formula	symmetry	system	theory	remark	result
Cs2CuNiAs2O8 (-111)	P-1	-	ML-r2SCAN+U	-	surface energy 0.34 J/m²
LaBiO3	R3c	-	ML-DD-RSH-CAM with spin-orbit coupling	-	estimated band gap 4.89 eV
Mg2AgAu4Al	R-3m	-	ML-r²SCAN	-	estimated band gap 0.00 eV
Pd2GeSb	C2/m	-	ML-r²SCAN	-	plasma frequency 5.71 eV
Ag2BeGeSe4	I-4	-	ML-r2SCANh	-	electronic permittivity 7.27
amorphous Ni61Ge39 oxide	-	-	ML-r2SCAN+rVV10	a learned potential made the glass	formation energy -1.66 eV/atom
Sr2Au4Ge3As	P-4m2	-	ML-r²SCAN	-	formation energy -0.50 eV per atom
Ca2MnAs2	Cmc2_1	F atom occupying a Ca lattice site	ML-r2SCAN+rVV10 with HSE06 band edges	further charges may be stable	transition level above valence band (+1/0) 0.26 eV
Mn2SiO5	I41/a	-	ML-r²SCAN	-	bulk modulus 165 GPa
melt-quenched amorphous Al0.65Y0.15Ge0.12Ti0.08O1.6	-	-	ML-r2SCAN with HSE06's shift	a learned potential made the glass; this method failed a lab check	estimated Tauc gap 4.61 eV
Ti2ON2	C2/c	-	ML-r²SCAN	-	shear modulus 116 GPa
PdSnS2	Pmn2_1	-	ML-r²SCAN	-	shear modulus 30.2 GPa